ML-r²SCAN predicts that Sr2DyCu2O4Cl2 [I4/mmm] has a N(EF) including spin-orbit coupling of 0.154 per eV per atom.
ML-r²SCAN+rVV10 gives rhombohedral Y8CTe4Se3 [R-3m, No. 166] a N(EF) including spin-orbit coupling of 0.349 per eV per atom.